Estimated by a model fitted to DFT

| Crystal | Space group | Case | Method | Result |
|---|---|---|---|---|
| o-hafnium oxide | #29 | P_Hf-Co_i associate | ML-estimated hybrid DFT (HSE06) | binding energy (positive if they attract) (between neutral defects) 1.93 eV |
| molybdenite (molybdenum disulfide) | #194 | Hf_Mo-Li_Mo associate | surrogate hybrid DFT (HSE06) | binding energy (positive if they attract) (between neutral defects) 0.91 eV |
| diamond-cubic Ge | Fd-3m | Ga on Ge's site next to Pd on Ge's site | ML-predicted hybrid DFT (HSE06) | binding energy (positive if they attract) (Fermi level at mid-gap) 0.26 eV |
| IGZO (InGaZnO4) | #10 | Be_Ga-Cd_In associate, alloy with ordered site occupancy | ML-estimated hybrid DFT (HSE06) | binding energy (positive if they attract) (Be_Ga(+1) + Cd_In(0) → Be_Ga–Cd_In(+1)) 0.47 eV |
| HZO (HfZrO4) | #7 | C_Hf-Si_Zr associate, alloy with ordered site occupancy | surrogate hybrid DFT (HSE06) | binding energy (positive if they attract) (C_Hf(-4) + Si_Zr(-1) → C_Hf–Si_Zr(-5)) 0.67 eV |
| cassiterite (tin dioxide) | - | Fe_Sn-N_O associate | surrogate hybrid DFT (HSE06) | binding energy (positive if they attract) (Fe_Sn(+1) + N_O(+4) → Fe_Sn–N_O(+5)) 0.32 eV |
| wurtzite zinc oxide | - | Hf_Zn-In_Zn associate | surrogate hybrid DFT (HSE06) | binding energy (positive if they attract) (Fermi level at the valence band's top) -0.87 eV |
| alpha-quartz SiO2 | P3221 | Sn on Si's site next to interstitial N | estimated hybrid DFT (HSE06) | binding energy (positive if they attract) (Sn_Si(0) + N_i(0) → Sn_Si–N_i(0)) 0.37 eV |
| α-alumina | #167 | B_Al-Nb_Al associate | ML-estimated hybrid DFT (HSE06) | binding energy (positive if they attract) (B_Al(-1) + Nb_Al(-1) → B_Al–Nb_Al(-2)) 1.55 eV |
| calcium fluoride (CaF2) | #225 | Mg_Ca-Cr_i associate | ML-estimated hybrid DFT (HSE06) | binding energy (positive if they attract) (Mg_Ca(0) + Cr_i(+3) → Mg_Ca–Cr_i(+3)) 0.53 eV |
| cubic boron nitride | - | C_N-Na_B associate | estimated hybrid DFT (HSE06) | binding energy (positive if they attract) (C_N(0) + Na_B(0) → C_N–Na_B(0)) 1.86 eV |
| zinc-blende SiGe | - | P_Ge-C_i associate, alloy with ordered site occupancy | ML-hybrid DFT (HSE06) | binding energy (positive if they attract) (P_Ge(+1) + C_i(-1) → P_Ge–C_i(0)) 0.94 eV |
| zinc-blende gallium arsenide | #216 | Nb_Ga-As_i associate | ML-hybrid DFT (HSE06) | binding energy (positive if they attract) (Nb_Ga(0) + As_i(-1) → Nb_Ga–As_i(-1)) 1.07 eV |
| 4H-silicon carbide | - | B_Si-Ba_C associate | ML-hybrid DFT (HSE06) | binding energy (positive if they attract) (between neutral defects) 3.56 eV |
| bixbyite indium oxide | - | Mo_In-P_O associate | ML-estimated hybrid DFT (HSE06) | binding energy (positive if they attract) (between neutral defects) 1.89 eV |
| monoclinic zirconia | - | Be_Zr-Ga_Zr associate | estimated hybrid DFT (HSE06) | binding energy (positive if they attract) (Be_Zr(+1) + Ga_Zr(0) → Be_Zr–Ga_Zr(+1)) 1.24 eV |
| hafnon (hafnium silicate) | - | Ta_Si-Zn_Hf associate | surrogate hybrid DFT (HSE06) | binding energy (positive if they attract) (Ta_Si(0) + Zn_Hf(-2) → Ta_Si–Zn_Hf(-2)) 0.53 eV |
| zinc-blende GaP | F-43m | N on P's site next to interstitial Mn | ML-estimated hybrid DFT (HSE06) | binding energy (positive if they attract) (N_P(0) + Mn_i(0) → N_P–Mn_i(0)) 0.37 eV |
| argutite (germanium dioxide) | - | K_Ge-V_O associate | ML-predicted hybrid DFT (HSE06) | binding energy (positive if they attract) (K_Ge(-2) + v_O(+2) → K_Ge–v_O(0)) 3.32 eV |
| zinc-blende gallium antimonide | #216 | Cl_Sb-Fe_Ga associate | ML-estimated hybrid DFT (HSE06) | binding energy (positive if they attract) (between neutral defects) 1.15 eV |
| beta-silicon nitride | - | Zn_Si-Zn_Si associate | surrogate hybrid DFT (HSE06) | binding energy (positive if they attract) (Fermi level at the conduction band's bottom) -2.14 eV |
| MgO | Fm-3m | As on O's site next to Na on Mg's site | ML-predicted hybrid DFT (HSE06) | binding energy (positive if they attract) (As_O(+5) + Na_Mg(-1) → As_O–Na_Mg(+4)) 2.81 eV |
| rhombohedral perovskite lanthanum aluminate | - | Ge_Al-C_i associate | estimated hybrid DFT (HSE06) | binding energy (positive if they attract) (Ge_Al(+1) + C_i(0) → Ge_Al–C_i(+1)) 0.13 eV |
| diamond cubic silicon | #227 | As_Si-Li_i associate | ML-predicted hybrid DFT (HSE06) | binding energy (positive if they attract) (Fermi level at the valence band's top) -0.47 eV |